All results below come from a machine-learned surrogate that estimates what the named method would give; none is a calculation or measurement. Some random noise has been added.

The surrogate r2SCAN number for the work of separation of TiO2-ended cubic perovskite-type BaTiO3(001) coated with Nb(110), with 5.3e14 atoms/cm² of B at the boundary (remark: not checked against measurements) is 2.7 J/m2.
Checked the surrogate r2SCAN+rVV10 relaxed film-substrate work of separation for an interface holding 12.2 atoms of H per square nanometre between Rh(111) and PtSi(011) (MnP structure) (remark: this method has passed no lab check, and failed one on pairs that react) and got 2.28 J/m².
For the TiAl(101)/baddeleyite-type HfO2(-111) junction incorporating a sheet density of 7.6e14 N atoms per cm² (remark: this method failed a lab check: a work of adhesion's change between two substrates), surrogate r2SCAN+rVV10 gives the relaxed interfacial work of separation as 1.70 J/m².
The table lists the surrogate r2SCAN+rVV10 relaxed adhesion energy (work per area to split the interface, minimized over which surface keeps the impurity) for the interface between Rh(111) and α-cristobalite-type SiO2(111) containing a sheet density of 1.9e14 F atoms per cm² (remark: this method failed a lab check: a work of adhesion's change between two substrates) as 0.6 J/m².
For Cd(0001) deposited over Mn impurities at 1.4e15 cm⁻² on lithium niobate-type LiTaO3(11-20) (remark: not checked against measurements), surrogate r2SCAN gives the film-substrate work of separation (including relaxation, with the impurity remaining on the surface where it is more stable) as 1.4 J/m2.
As for Sn(100)/ZnO(10-10) (wurtzite structure) with 0.33 ML of C between film and substrate (remark: this method failed a lab check: a work of adhesion's change between two substrates), the relaxed work of separation (impurity left on the energetically preferred surface) with surrogate r2SCAN+rVV10 comes out at 0.8 J/m².
Going by surrogate r2SCAN+rVV10, the relaxed work of separation (impurity left on the energetically preferred surface) for Zn(0001) on Al-ended 211 MAX-type Ti2AlC(0001) with 7.1 atoms of Cl per square nanometre where the two meet (remark: this method has passed no lab check, and failed one on pairs that react) should be 0.4 J/m2.
Within surrogate r2SCAN, the relaxed work of adhesion for W(110) bonded to V-ended V3Si(001) (A15 structure) with 2.3 atoms/nm² of B in between (remark: not checked against measurements) comes to 4.6 J/m2.
Using surrogate r2SCAN+rVV10, we find that the relaxed work of adhesion for Ti(0001) deposited over 8.3 atoms/nm² of O on VSi-ended V3Si(001) (A15 structure) (remark: this method has passed no lab check, and failed one on pairs that react) is 3.0 J/m2.
The interfacial work of separation (both surfaces relaxed, impurity retained by the one that binds it more strongly) obtained with surrogate r2SCAN for In(101) on Ti-ended Ti5Si3(0001) (Mn5Si3 structure) with 7.0 atoms/nm² of Ti where the two meet (remark: not checked against measurements) is 2.9 J/m².
For the relaxed work of separation (impurity left on the energetically preferred surface) for Rh(001) in contact with fluorite-type ThO2(111) across an interface containing 12.0 H atoms per square nanometre (remark: not checked against measurements), the surrogate r2SCAN value is 0.6 J/m2.
For the Sb(0001)-on-V-ended cubic perovskite-type SrVO3(001) interface carrying O at 4.9 atoms per nm² (remark: not checked against measurements), the work of adhesion (energy per area to part the interface into relaxed surfaces, leaving the impurity where the energy is lower) at the surrogate r2SCAN level of theory is 0.1 J/m².
The entry for a film of Al(001) on MoSi2(001) (molybdenum disilicide structure) with Cl at a dose of 1.3e15 cm^-2 at the interface (remark: not checked against measurements) records the surrogate r2SCAN work of adhesion (energy per area to part the interface into relaxed surfaces, leaving the impurity where the energy is lower) as 0.79 J/m2.
Q: What is the surrogate r2SCAN+rVV10 work of adhesion (energy per area to part the interface into relaxed surfaces, leaving the impurity where the energy is lower) for the Mg(0001)/W-ended CuAl2-type W2B(001) boundary decorated with 8.1e14 atoms/cm² of H (remark: this method has passed no lab check, and failed one on pairs that react)? A: 2.3 J/m2.
The surrogate r2SCAN+rVV10 value of the work of separation after relaxation for RuAl(110) on ZrO2(111) (baddeleyite structure) with S at an areal density of 10.1 nm^-2 trapped beneath the film (remark: this method failed a lab check: a work of adhesion's change between two substrates) is 0.54 J/m².
For K(110) deposited over an amount of Zr equivalent to 2.50 ML on N-ended ε-Fe2N-type Ta2N(0001) (remark: not checked against measurements), the relaxed separation energy per unit area at the surrogate r2SCAN level of theory is about 0.76 J/m2.
Based on surrogate r2SCAN, the relaxed work of separation (cost per unit area of detaching the film, with the impurity on the more favourable face) for the Ir(001)/rutile-type IrO2(101) interface after the addition of S at a coverage of 0.95 ML (remark: not checked against measurements) is estimated at about 0.39 J/m2.
As for Cd(0001)/M′-fergusonite-type YTaO4(-111) with Cl impurities at 1.3e15 cm⁻² between film and substrate (remark: this method failed a lab check: a work of adhesion's change between two substrates), the relaxed work of separation (cost per unit area of detaching the film, with the impurity on the more favourable face) with surrogate r2SCAN+rVV10 comes out at about 0.4 J/m².
